ML estimates for materials that may not exist

Calculations on La4Al6O15 in C2/c, no. 15 with ML-r2SCAN meta-GGA yield a shear modulus of 49 GPa.
With ML-r2SCAN meta-GGA, we obtain for Zr6CN3 in R3, no. 146 a shear modulus of 107 GPa.